Estimated by a model fitted to DFT

quartz-type GeO2, Cl on O's site next to O on Ge's site / ML-estimated HSE06 (remark: shallow levels aren't counted) / +3/+2 level below the conduction band minimum: 5.09 eV
monoclinic Ga2O3, N on the O sublattice paired with C at a site normally held by O at nearest-neighbour distance / ML-HSE06 (remark: shallow levels aren't counted) / energy of the +1/-1 transition below the conduction band bottom: 1.15 eV
Hf0.5Zr0.5O2 in hafnia's polar orthorhombic form, with Hf and Zr in alternate (001) planes, Re_Hf-V_O complex / ML-predicted HSE06 (remark: shallow levels aren't counted) / depth of the +2/+1 level below the CBM: 2.07 eV
silicon, nearest-neighbour pair of an extra C atom between lattice sites and a single Fe interstitial / ML-estimated HSE06 (remark: shallow levels aren't counted) / charge transition level (0/-1) below the conduction band minimum: 0.1 eV
baddeleyite-type HfO2, Zr on Hf's site next to interstitial Co / estimated HSE06 (remark: shallow levels aren't counted) / energy of the +2/+1 transition below the conduction band bottom: 2.92 eV
monoclinic ZrO2, nearest-neighbour configuration of Si occupying one Zr site and substitutional W on the Zr site / ML-predicted HSE06 (remark: shallow levels aren't counted) / transition level below conduction band (-1/-2): 0.4 eV
alpha-quartz SiO2 (P3221), C on Si's site next to Nb on Si's site / surrogate HSE06 (remark: shallow levels aren't counted) / transition level below conduction band (0/-1): 2.18 eV
α-Al2O3 (R-3c), complex of the oxygen vacancy and an extra, interstitial potassium atom / ML-predicted HSE06 (remark: shallow levels aren't counted) / 0/-1 level below the conduction band minimum: 0.81 eV
bulk hexagonal BN, single Ni interstitial next to the B-on-N substitution / ML-predicted HSE06 (remark: shallow levels aren't counted) / transition level below conduction band (-1/-2): 0.47 eV
wurtzite ZnO, 1NN complex of the Zn monovacancy with Mn at a site normally held by Zn / estimated HSE06 (remark: shallow levels aren't counted) / 0/-1 thermodynamic level below the CBM: 1.33 eV
zircon, ZrSiO4, substitutional Mg on the Zr site paired with one S atom in place of a host O atom at nearest-neighbour distance / estimated HSE06 (remark: shallow levels aren't counted) / CBM-referenced depth of ε(+4/+2): 5.63 eV